formula & symmetry & case & method & work function Φ [eV] \\
\hline
hafnium(III) nitride(0001) surface & P6_3/mmc & - & ML-r2SCAN & 4.60 \\
TbAgAl2(111) surface & P1 & - & ML-r2SCAN & 3.78 \\
InTe2 & Pnnm & (011) surface & ML-r2SCAN+rVV10 & 5.01 \\
AlN4 & I4/m & (310) surface & ML-r2SCAN+rVV10 & 4.21 \\